Calculated results with some random noise added

Calculations on Se on S's site next to Ti on Mo's site in bulk 2H-MoS2 with approximate HSE06 yield a binding energy (positive if they attract) (Se_S(0) + Ti_Mo(-2) → Se_S–Ti_Mo(-2)) of 0.02 eV.
Calculations on C occupying one Si site paired with one C atom in place of a host Si atom at nearest-neighbour distance in zinc-blende SiGe (an ordered alloy) with approximate HSE06 (remark: C_Si–C_Si can rearrange into a lower defect; C_Si(0) can rearrange into a lower defect) yield a binding energy (positive if they attract) (C_Si(0) + C_Si(0) → C_Si–C_Si(0)) of -0.04 eV.